A fitted model's guesses (not simulated directly).

formula, symmetry, theory, predicted band gap [eV]
Rb4UBa3Te8, R-3m, ML-HSE06, 1.02
RbZnVO4, P2_1/m, ML-DD-r2SCANH with spin-orbit coupling, 7.03